Estimated by a model fitted to DFT

Pm-3m TmTl(100) on Pnma NiGe(001) | ML-estimated r²SCAN+rVV10 | work per unit area to separate the interface into two free surfaces: 3.19 J/m²
FePt (001)/Cu₃VSe₄ (110) interface | ML-estimated r²SCAN+rVV10 (remark: this method failed a lab check: work of separation) | work per unit area to separate the interface into two free surfaces: 2.32 J/m²
NdGa₂ (0001)/YI₃ (0001) interface | ML-estimated r²SCAN+rVV10 (remark: this method failed a lab check: work of separation) | work per unit area to separate the interface into two free surfaces: 0.87 J/m²
FePt (100)/Ru (101̄1) interface | ML-estimated r²SCAN+rVV10 | work per unit area to separate the interface into two free surfaces: 4.97 J/m²
R32 Ni3Se2(10-11) on Pm-3m ThRh3(100) | ML-estimated r²SCAN+rVV10 | work per unit area to separate the interface into two free surfaces: 3.02 J/m²
Ir (001) bonded to Ca-terminated CaZrO₃ (010) | ML-estimated r²SCAN+rVV10 (remark: this method failed a lab check: a work of adhesion's change between two substrates) | reversible work per unit area to separate the interface into two free surfaces: 1.49 J/m²
R-3m Pt3Te4(0001) on Pm-3n V3Si(100) | ML-estimated r²SCAN+rVV10 | work per unit area to separate the interface into two free surfaces: 2.19 J/m²
Ba(110) on LiGaO2(010) (β-NaFeO2 structure) | ML-estimated r²SCAN+rVV10 (remark: this method failed a lab check: a work of adhesion's change between two substrates) | reversible work per unit area to separate the interface into two free surfaces: 1.68 J/m²
NbIr₃ (100)/Ba₄Sb₂O (001) interface | ML-estimated r²SCAN+rVV10 (remark: this method failed a lab check: work of separation) | work per unit area to separate the interface into two free surfaces: 1.98 J/m²
Ir (100)/Ta₂O₅ (110) interface | ML-estimated r²SCAN+rVV10 (remark: this method failed a lab check: work of separation) | work per unit area to separate the interface into two free surfaces: 1.43 J/m²
V₃S (110)/PdSi (111) interface | ML-estimated r²SCAN+rVV10 | work per unit area to separate the interface into two free surfaces: 2.77 J/m²
P4/nmm InBi(001) on I4/mmm BaO2(001) | ML-estimated r²SCAN+rVV10 (remark: this method failed a lab check: work of separation) | work per unit area to separate the interface into two free surfaces: 0.42 J/m²
Ti₂AlN (0001)/RbDyS₂ (0001) interface | ML-estimated r²SCAN+rVV10 (remark: this method failed a lab check: work of separation) | work per unit area to separate the interface into two free surfaces: 0.37 J/m²
HgIn (011̄2)/CuAl₂ (211) interface | ML-estimated r²SCAN+rVV10 | work per unit area to separate the interface into two free surfaces: 1.5 J/m²
Ir (001) bonded to TaN-terminated Ta₂N (112̄1) | ML-estimated r²SCAN+rVV10 (remark: this method has passed no lab check, and failed one on pairs that react) | reversible work per unit area to separate the interface into two free surfaces: 6.02 J/m²
Pnma GeS(100) on F-43m InAs(110) | ML-estimated r²SCAN+rVV10 | work per unit area to separate the interface into two free surfaces: 0.34 J/m²